Ra3CaSn2O6 (P-3m1) / ML-r2SCAN shifted to the HSE06 gap / efficiency of an ideal solar cell 0.5 μm thick by direct absorption: 4.6 %
HfW6Fe intermetallic (No. 174) / ML-DFT-r2SCAN / volume: 15.9 Å³ per atom